Neural-network predictions for real and hypothetical materials (not calculations)

Al$_{4}$Au$_{9}$Zn$_{3}$ in Immm, Au–Al exchange defect, charge: 0; ML-r²SCAN; total energy change on exchanging the positions of two nearby atoms: 0.37 eV
Ru2B3 in R-3m, B and Ru on each other's sites, charge: 0; ML-r²SCAN; total energy change on exchanging the positions of two nearby atoms: 6.90 eV
GeIn$_{4}$Se$_{4}$ in Pa$\bar{3}$, Ge–In exchange defect, charge: 0; ML-r²SCAN; total energy change on exchanging the positions of two nearby atoms: 0.99 eV
Ti7Si3 in Cmme, Si and Ti on each other's sites, charge: 0; ML-r²SCAN; total energy change on exchanging the positions of two nearby atoms: 2.09 eV
Mo$_{2}$Ta in Cmc2$_{1}$, Mo–Ta exchange defect, charge: 0; ML-r²SCAN; total energy change on exchanging the positions of two nearby atoms: 0.16 eV
Al$_{23}$Ti$_{4}$ in P6$_{3}$/mmc, Al–Ti exchange defect, charge: 0; ML-r²SCAN; total energy change on exchanging the positions of two nearby atoms: 1.30 eV
N$_{6}$ThY$_{5}$ in C2/m, Th–Y exchange defect, charge: 0; ML-r²SCAN; total energy change on exchanging the positions of two nearby atoms: -0.15 eV
LaW2Zr20 in Fd-3m, Zr and W on each other's sites, charge: 0; ML-r²SCAN; total energy change on exchanging the positions of two nearby atoms: 0.62 eV
Fe$_{9}$Si$_{4}$Y in I4/mcm, Fe–Si exchange defect, charge: 0; ML-r²SCAN; total energy change on exchanging the positions of two nearby atoms: 0.74 eV
N$_{3}$O$_{12}$PZn$_{2}$ in Pa$\bar{3}$, N–O exchange defect, charge: 0; ML-r²SCAN; total energy change on exchanging the positions of two nearby atoms: 4.86 eV
FeSiZr in Pnma, Fe–Si exchange defect, charge: 0; ML-r²SCAN; total energy change on exchanging the positions of two nearby atoms: 2.61 eV
ordered In$_{0.5}$Ga$_{0.5}$P in I$\bar{4}$2d, Ga–In exchange defect, charge: 0; ML-r²SCAN; total energy change on exchanging the positions of two nearby atoms: 0.08 eV
CGa$_{2}$Nb$_{3}$ in P4$_{1}$32, Ga–Nb exchange defect, charge: 0; ML-r²SCAN; total energy change on exchanging the positions of two nearby atoms: 3.41 eV
ordered W$_{0.5}$Mo$_{0.5}$Se$_{2}$ in P$\bar{6}$m2, Mo–W exchange defect, charge: 0; ML-r2SCAN+rVV10; total energy change on exchanging the positions of two nearby atoms: -0.04 eV
Rh$_{2}$Zn in Fd$\bar{3}$m, Rh–Zn exchange defect, charge: 0; ML-r²SCAN; total energy change on exchanging the positions of two nearby atoms: 0.45 eV
Si$_{2}$Te in P$\bar{3}$m1, Si–Te exchange defect, charge: 0; ML-r2SCAN+rVV10; total energy change on exchanging the positions of two nearby atoms: 1.37 eV
WZrSe4 in P-6m2, Zr and W on each other's sites, charge: 0; ML-r2SCAN+rVV10; total energy change on exchanging the positions of two nearby atoms: 0.58 eV
CrAs$_{2}$ (chromium diarsenide) in C2/m, As–Cr exchange defect, charge: 0; ML-r²SCAN; total energy change on exchanging the positions of two nearby atoms: 2.82 eV
HfNi$_{2}$Sb in P6$_{3}$/mmc, Ni–Sb exchange defect, charge: 0; ML-r²SCAN; total energy change on exchanging the positions of two nearby atoms: 3.18 eV
Y4ScFe5TcRh5 in P63mc, Sc and Y on each other's sites, charge: 0; ML-r²SCAN; total energy change on exchanging the positions of two nearby atoms: 0.01 eV
AlN in F-43m, N and Al on each other's sites, charge: 0; ML-r²SCAN; total energy change on exchanging the positions of two nearby atoms: 13.36 eV
As7SmO12 in I212121, As and Sm on each other's sites, charge: 0; ML-r²SCAN; total energy change on exchanging the positions of two nearby atoms: 2.27 eV
cubic Laves phase EuPt$_{2}$, Eu–Pt exchange defect, charge: 0; ML-r²SCAN; total energy change on exchanging the positions of two nearby atoms: 3.80 eV
Cu$_{4}$GaY in F$\bar{4}$3m, Cu–Ga exchange defect, charge: 0; ML-r²SCAN; total energy change on exchanging the positions of two nearby atoms: 0.77 eV
Mg$_{3}$O$_{6}$Ti in R$\bar{3}$, Mg–Ti exchange defect, charge: 0; ML-r²SCAN; total energy change on exchanging the positions of two nearby atoms: 0.67 eV
La$_{3}$O$_{12}$SrTi$_{4}$ in P1, Sr–Ti exchange defect, charge: 0; ML-r2SCAN+U; total energy change on exchanging the positions of two nearby atoms: 3.43 eV
HfLi$_{2}$O$_{6}$Te in Pnn2, Te–Hf exchange defect, charge: 0; ML-r²SCAN; total energy change on exchanging the positions of two nearby atoms: 1.61 eV
SrCa2Pd2Rh7 in R-3m, Pd and Rh on each other's sites, charge: 0; ML-r²SCAN; total energy change on exchanging the positions of two nearby atoms: -0.03 eV
Ge$_{2}$Mg$_{9}$Sn$_{4}$ in C2/c, Sn–Mg exchange defect, charge: 0; ML-r2SCAN+rVV10; total energy change on exchanging the positions of two nearby atoms: 1.11 eV
Ag$_{2}$As$_{2}$Se$_{5}$Tl$_{2}$ in Pmmm, Se–Tl exchange defect, charge: 0; ML-r2SCAN+rVV10; total energy change on exchanging the positions of two nearby atoms: 1.66 eV
MoGe2 in I4/mmm, Ge and Mo on each other's sites, charge: 0; ML-r²SCAN; total energy change on exchanging the positions of two nearby atoms: 4.73 eV
Ga$_{2}$PZr$_{5}$ in I4/mcm, Ga–Zr exchange defect, charge: 0; ML-r²SCAN; total energy change on exchanging the positions of two nearby atoms: 2.49 eV